Every entry in this file is a machine-learned estimate of what the listed functional would return, not a calculated or measured result. Some random noise has been added.

This section concerns a vacancy of Ge next to Na on Si's site in zinc-blende SiGe (F-43m, an ordered alloy), whose binding energy E_b (neutral defects, positive if bound) in estimated HSE06 hybrid DFT is 2.43 eV.
Turning to a complex of a Hf interstitial and a Fe-for-Si substitution (Hf_{i}–Fe_{Si}) in zinc blende Si0.5Ge0.5 (F-43m, compositionally ordered alloy), the estimated HSE06 hybrid DFT binding energy (positive if they attract) (between neutral defects) amounts to about 2.4 eV.
The short answer is that the estimated HSE06 hybrid DFT Eb (positive = bound) for neutral pair from neutral constituents for As on Si's site next to La on Si's site in diamond cubic Si (Fd-3m) is about 2.1 eV.
Method: estimated HSE06 hybrid DFT; property: pair binding energy (neutral defects, > 0 is attractive); structure: a P substitutional neighboring an interstitial Co atom (P(Si)–Co(i)) in diamond cubic elemental silicon; value: 0.8 eV.
Estimated HSE06 hybrid DFT interstitial trapping energy (energy before capture minus energy after, neutral charge states throughout) for an interstitial N atom held at a vacancy decorated with four Ga on adjacent substitutional sites in diamond-cubic Ge (Fd-3m): 4.9 eV.
Going by estimated HSE06 hybrid DFT, the binding energy (positive if they attract) (between neutral defects) for a hydrogen–nickel defect pair (H$_\text{Ge}$–Ni$_\text{i}$) in zincblende SiGe (F$\bar{4}$3m, chemically ordered alloy) should be 3.0 eV.
